Surrogate-model predictions for known or invented materials (not first-principles results).

We ran ML-r2SCAN with HSE06 band edges on Mg on In's site in AgCuIn2S4 in I-42m (remark: further charges may be stable) and found that its (-1/0) charge transition level above the VBM is 0.06 eV.

We ran ML-r2SCAN with HSE06 band edges on an Al-for-Si substitution in Ga2SiSe in I-42d (remark: further charges may be stable) and found that its (-1/0) charge transition level above the VBM is 0.06 eV.

We ran ML-DFT-HSE06 on the Ni self-interstitial in nickel niobate in C2/m (remark: further charges may be stable) and found that its (-1/0) charge transition level above the VBM is 3.70 eV.

When a Mg-for-Sc substitution in scandium(III) telluride in Fddd is calculated with ML-DFT-HSE06 (remark: further charges may be stable), the (-1/0) charge transition level above the VBM is 0.00 eV.

When Li on Mg's site in YMg2NbN4 in Pmn21 is calculated with ML-DFT-HSE06 (remark: further charges may be stable), the (-1/0) charge transition level above the VBM is 0.46 eV.

We ran ML-DFT-HSE06 on H at an interstitial site in Ba2Sn3O8 in C2/m (remark: further charges may be stable) and found that its (-1/0) charge transition level above the VBM is 3.85 eV.

When a Li-for-Ca substitution in Ca4SiN4 in P2_1/c is calculated with ML-DD-RSH-CAM (remark: further charges may be stable), the (-1/0) charge transition level above the VBM is 1.03 eV.

When Cu vacancy in YCuOS in P4/nmm is calculated with ML-DD-RSH-CAM (remark: further charges may be stable), the (-1/0) charge transition level above the VBM is 0.05 eV.

We ran ML-r2SCAN with HSE06 band edges on Ag vacancy in AgFeO2 in P21/c (remark: further charges may be stable) and found that its (-1/0) charge transition level above the VBM is 0.41 eV.

We ran ML-r2SCAN+rVV10 with HSE06 band edges on a vacant Co site in Ta2Co2InSb in I-42d (remark: further charges may be stable) and found that its (-1/0) charge transition level above the VBM is 1.19 eV.

When a Co-for-Al substitution in alumina in Pbcn is calculated with ML-r2SCAN with HSE06 band edges (remark: further charges may be stable), the (-1/0) charge transition level above the VBM is 3.63 eV.

We ran ML-r2SCAN+rVV10 with HSE06 band edges on Ge on Al's site in Sr2GaAlSe5 in Cmc21 (remark: further charges may be stable) and found that its (-1/0) charge transition level above the VBM is 1.22 eV.